Estimates for ideal, clean interfaces

Within estimated r2SCAN+rVV10, Fm-3m CeO2(110) on Fddd Sc2S3(001) is found to have a work per unit area to separate the interface into two free surfaces of 1.1 J m⁻².